Surrogate-model predictions

| crystal | theory | remark | result |
|---|---|---|---|
| film of tetragonal CoSn$_{2}$(101) on tetragonal NbRu(111) | ML-estimated r2SCAN+rVV10 | - | separation work 3.46 J m-2 |
| film of orthorhombic NbB(010) on cubic Mo$_{3}$Ge(100) | ML-estimated r2SCAN+rVV10 | - | separation work 4.7 J m-2 |
| film of orthorhombic PbBr$_{2}$(001) on cubic SiC$_{2}$N$_{4}$(111) | ML-estimated r2SCAN+rVV10 | - | separation work 0.69 J m-2 |
| film of MgCu2-type HfMo$_{2}$(111) on hexagonal Ti$_{2}$AlC(0001) | ML-estimated r2SCAN+rVV10 | - | separation work 5.47 J m-2 |
| film of FeB-type TiB(210) on orthorhombic Ba$_{2}$PdF$_{6}$(100) | ML-estimated r2SCAN+rVV10 | this method failed a lab check: work of separation | separation work 1.95 J m-2 |
| film of tetragonal MoO$_{2}$(100) on B35 CoSn(20-21) | ML-estimated r2SCAN+rVV10 | - | separation work 1.63 J m-2 |
| Pnma CoB(110) on Pnma SrNbO3(010) | ML-estimated r2SCAN+rVV10 | - | separation work 2.82 J m-2 |
| Rh(001)/WB(112) (α-MoB structure) interface | ML-estimated r2SCAN+rVV10 | this method has passed no lab check, and failed one on pairs that react | ideal work of separation (W$_{sep}$) 5.05 J m-2 |
| film of cubic MgAu(111) on hexagonal MgB$_{2}$(10-10) | ML-estimated r2SCAN+rVV10 | - | separation work 2.34 J m-2 |
| P63/mmc PtSb(10-10) on I-42d CuGaSe2(110) | ML-estimated r2SCAN+rVV10 | this method failed a lab check: work of separation | separation work 0.73 J m-2 |
| film of monoclinic CuAl(11-2) on monoclinic BaBiO$_{3}$(010) | ML-estimated r2SCAN+rVV10 | this method failed a lab check: work of separation | separation work 2.84 J m-2 |
| film of tetragonal MnAl(001) on cubic LaS(100) | ML-estimated r2SCAN+rVV10 | - | separation work 1.76 J m-2 |
| film of D0a Cu$_{3}$Al(021) on cubic LaH$_{2}$(111) | ML-estimated r2SCAN+rVV10 | - | separation work 1.9 J m-2 |
| film of tetragonal MoB(001) on tetragonal Ta$_{4}$N$_{5}$(001) | ML-estimated r2SCAN+rVV10 | - | separation work 3.78 J m-2 |
| film of 3C-Ag(100) on monoclinic CuAl(001) | ML-estimated r2SCAN+rVV10 | - | separation work 2.66 J m-2 |
| film of tetragonal HfH$_{2}$(112) on orthorhombic CuTe(001) | ML-estimated r2SCAN+rVV10 | - | separation work 1.3 J m-2 |
| film of L12 VRh$_{3}$(110) on C11b TaNi$_{2}$(110) | ML-estimated r2SCAN+rVV10 | - | separation work 4.86 J m-2 |
| Pm-3m HoTl(100) on Fm-3m RbF(100) | ML-estimated r2SCAN+rVV10 | this method failed a lab check: work of separation | separation work 0.63 J m-2 |
| film of MAX-phase Zr$_{2}$InN(0001) on trigonal Pr$_{2}$O$_{3}$(0001) | ML-estimated r2SCAN+rVV10 | this method failed a lab check: work of separation | separation work 1.95 J m-2 |
| P-62m Pd2Si(0001) on I4/mcm Pt3Ge(101) | ML-estimated r2SCAN+rVV10 | - | separation work 3.13 J m-2 |
| film of cubic Ti$_{2}$C(100) on tetragonal PaAs$_{2}$(001) | ML-estimated r2SCAN+rVV10 | - | separation work 2.09 J m-2 |
| film of trigonal Zr$_{5}$Te$_{6}$(10-11) on tetragonal CoPt(001) | ML-estimated r2SCAN+rVV10 | - | separation work 2.33 J m-2 |
| film of body-centered cubic W(100) on tetragonal SrGa$_{4}$(112) | ML-estimated r2SCAN+rVV10 | - | separation work 3.66 J m-2 |
| Pb(111)/WSi$_{2}$(101) (molybdenum disilicide structure) interface | ML-estimated r2SCAN+rVV10 | this method has passed no lab check, and failed one on pairs that react | ideal work of separation (W$_{sep}$) 1.45 J m-2 |